Estimated by a model fitted to DFT

Within ML-hybrid DFT (HSE06), a N_i-Be_i pair in 4H-silicon carbide is found to have a binding energy of the complex for (Be_i-N_i)•• formed from Be_i•• + N_i× (positive = bound) of 1.5 eV.